Learned estimates of DFT results for real and hypothetical materials

[ML-DFT (r2SCAN)] USr2N3 (#70), (001) slab, from the bulk band edges: E_vac − E_VBM = 2.31 eV
[ML-r2SCAN+rVV10] Rb2SnBr6 (P21/c), (10-2) surface, from the bulk band edges: E_vac − E_VBM = 6.76 eV
[ML-hybrid DFT (HSE06)] Bi3TlO4Cl2 (#38), (111) slab, from the bulk band edges: E_vac − E_VBM = 6.06 eV
[ML-hybrid DFT (HSE06)] SrCF (C2/m), (20-1) surface, from the bulk band edges: E_vac − E_VBM = 6.35 eV
[ML-hybrid DFT (HSE06)] MnNiO3 (#52), (101) slab, from the bulk band edges: E_vac − E_VBM = 7.20 eV
[ML-r2SCAN+rVV10] AlCd2AgSe4 (#31), (110) slab, from the bulk band edges: E_vac − E_VBM = 5.90 eV
[ML-hybrid DFT (HSE06)] CdRbAs (#129), (102) slab, from the bulk band edges: E_vac − E_VBM = 3.27 eV
[ML-DFT (r2SCAN)] YLu7Gd8O24 (#2), (001) slab, from the bulk band edges: E_vac − E_VBM = 4.96 eV
[ML-r2SCAN+rVV10] HgAg2GeS4 (#14), (001) slab, from the bulk band edges: E_vac − E_VBM = 5.71 eV
[ML-DFT (r2SCAN)] ordered In0.5Al0.5N (#122), (101) slab, from the bulk band edges: E_vac − E_VBM = 5.31 eV
[ML-hybrid DFT (HSE06)] YEr4O10·4H2O (#2), (101) slab, from the bulk band edges (remark: 4f levels left out): E_vac − E_VBM = 6.85 eV
[ML-r2SCAN+U] Ta2MnSr2O8 (#15), (11-1) slab, from the bulk band edges: E_vac − E_VBM = 4.01 eV
[ML-hybrid DFT (HSE06)] BaVOF5 (Pbcm), (210) surface, from the bulk band edges: E_vac − E_VBM = 10.03 eV
[ML-r2SCAN+rVV10] Zn4CaS5 (#82), (210) slab, from the bulk band edges: E_vac − E_VBM = 6.01 eV
[ML-hybrid DFT (HSE06)] BiIn7H8O16 (#11), (20-1) slab, from the bulk band edges: E_vac − E_VBM = 6.78 eV
[ML-r2SCAN+rVV10] Be3Mg2Sr5Cl20 (#60), (010) slab, from the bulk band edges: E_vac − E_VBM = 7.80 eV
[ML-hybrid DFT (HSE06)] Hg6Cd2GeTe8S2 (#215), (210) slab, from the bulk band edges: E_vac − E_VBM = 5.45 eV
[ML-r2SCAN+rVV10] CaCdSe2 (P63/mmc), (10-11) surface, from the bulk band edges: E_vac − E_VBM = 5.22 eV
[ML-hybrid DFT (HSE06)] HfNi2O4 (C2), (110) surface, from the bulk band edges: E_vac − E_VBM = 6.38 eV
[ML-r2SCAN+rVV10] Cd3BiBr3 (#6), (012) slab, from the bulk band edges: E_vac − E_VBM = 5.20 eV
[ML-DFT (r2SCAN)] TiAlAcSrO6 (#129), (001) slab, from the bulk band edges: E_vac − E_VBM = 4.54 eV
[ML-hybrid DFT (HSE06)] WHf3N6 (#36), (130) slab, from the bulk band edges: E_vac − E_VBM = 5.66 eV
[ML-hybrid DFT (HSE06)] IrAl7Y24O48 (#1), (001) slab, from the bulk band edges: E_vac − E_VBM = 4.66 eV
[ML-hybrid DFT (HSE06)] PBr7 (#62), (001) slab, from the bulk band edges: E_vac − E_VBM = 7.03 eV